These calculated values have been blurred a little, so none is exact

Calculations on the (Mg_Ga + P_N) complex in wurtzite GaN with approximate HSE06 hybrid DFT (remark: Mg_Ga–P_N(+5) may not be converged; Mg_Ga–P_N can rearrange into a lower defect) yield a (5+/0) level relative to the valence band maximum of 1.25 eV.

Calculations on the C_N defect in w-AlN with approximate HSE06 hybrid DFT (remark: C_N(+4) may not be converged) yield a (4+/+) level relative to the valence band maximum of -0.24 eV.

Calculations on the (N_O + Ta_Hf) complex in ferroelectric orthorhombic HfO2 with approximate HSE06 hybrid DFT (remark: some electrons of N_O–Ta_Hf(-3) may be the host's own; some electrons of N_O–Ta_Hf(-4) may be the host's own) yield a (3-/4-) level relative to the valence band maximum of 5.34 eV.

Calculations on the (Cl_O + N_O) complex in baddeleyite (ZrO2) with approximate HSE06 hybrid DFT (remark: at or just beyond a band edge in HSE06) yield a (-/2-) level relative to the valence band maximum of 5.46 eV.

With approximate HSE06 hybrid DFT, we obtain for Al on B's site next to a vacancy of B in h-BN (space group P63/mmc) (remark: Al_B–v_B(0) has rearranged away from the named sites) a (0/-) level relative to the valence band maximum of 2.57 eV.

With approximate HSE06 hybrid DFT, we obtain for the (Be_Ga + Ga_As) complex in zinc blende GaAs (space group F-43m, #216) a (+/0) level relative to the valence band maximum of 0.63 eV.

Calculations on the (Na_Cu + Zn_Cu) complex in cuprite (Cu2O) with approximate HSE06 hybrid DFT yield a (0/-) level relative to the valence band maximum of 1.91 eV.

With approximate HSE06 hybrid DFT, we obtain for the (Se_Si + F_i) complex in c-Si a (+/0) level relative to the valence band maximum of 1.53 eV.